Output of a DFT surrogate (not calculations).

MgScF₆ (magnesium scandium fluoride) [Amm2] by ML-r2SCAN+U -> effective mass of a hole (m*h) 5.3 m_0
CaSe(100)/Cu₂ZnSnS₄(001) heterojunction, fit 2 by ML-r2SCAN+rVV10 with HSE06 band edges -> VBM of CaSe relative to Cu₂ZnSnS₄ -0.49 eV
UGeTe [I4/mmm], (001) surface by an ML model of the study of adsorption in HSE06 (starting from r2SCAN's structures) -> F adsorption energy (HSE06) -0.14 eV
CaAl2O4 [P63] by ML-HSE -> high-frequency dielectric constant 2.66